Crystal, Functional, Remark, Separation work [J/m²]
film of Mg (0001) on cubic perovskite-type SrMoO3 (110), ML-r²SCAN+rVV10, this method failed a lab check, 1.51
film of Ti (0001) on zircon-type YPO4 (100), ML-r²SCAN+rVV10, this method failed a lab check, 1.46